AgCd2AlO4 [I-42m] by ML-r2SCAN shifted to the HSE06 gap => 589 nm absorption coefficient due to k-conserving transitions 4.3 per μm